ML estimates for materials that may not exist (not calculations):

ML-r²SCAN predicts that InZnKF6 in P2_1/m has an energy separation between the two lowest conduction bands of 1.7 eV. ML-r²SCAN gives K3YAs2O8 in P-3m1 an energy separation between the two lowest conduction bands of 1.2 eV.